Estimated by a model fitted to DFT

Q: What does estimated HSE06 hybrid DFT give for Li on Hf's site next to interstitial N in monoclinic HfO2 (space group P21/c) (remark: shallow levels aren't counted)?
A: The transition level above valence band (-4/-6) is 4.31 eV.